Estimates from a network trained on simulations for materials that may not exist:

Calculations on amorphous Si48Y21Ba17Mg14 oxynitride with 15% N with ML-DFT-r2SCAN (remark: a learned potential made the glass) yield a static dielectric constant of 10.9. Calculations on BiAg₃Se₃ (bismuth silver selenide) [P2₁2₁2₁] with ML-DFT-HSE06 yield a high-frequency relative permittivity of 9.8.